Estimates, from a fitted model

# ML-estimated lattice thermal conductivity [W/(m K)]; ML-estimated atomic volume [Å³]; ML-estimated thermal conductivity [W/(m K)]; ML-estimated formation energy [eV/atom]
PdMnSb$_{6}$ = 1.49 25.2 7.1 -0.20
Mn$_{2}$Sb$_{0.96}$Ge$_{0.04}$ = 2.44 17.81 4.18 -0.11
MnBi2Au = 1.51 24.3 13.9 -0.11
CaSn2P2 = 3.70 24.1 2.77 -0.59
NiCoN = 12.2 9.50 15.2 -0.01
ZnAgSr = 1.52 25.5 32.9 -0.23
Rb$_{3}$Si$_{4}$Au = 0.71 31.4 1.16 -0.21
Eu$_{2}$S$_{3}$ = 2.37 22.3 1.92 -2.18